ML estimates for materials that may not exist:

Q: What does ML-r2SCAN+U give for Sc4Fe4TeW3O24 in P-1?
A: The transverse wave speed c_T is 3.62 km/s.

Task: estimate the ML-r2SCAN result for SrAg2Cu3 in Cmcm.
Answer: lowest bulk plasmon energy 7.7 eV

Q: What does ML-r2SCAN give for Mn2As3 in P63/mcm?
A: The imaginary part of the interband dielectric function at 0.5 eV is 53.

Q: What does ML-HSE06 give for an As-site vacancy in TeSiAs2 in I-42d (remark: further charges may be stable)?
A: The acceptor level (0/−1) below E_c is 0.71 eV.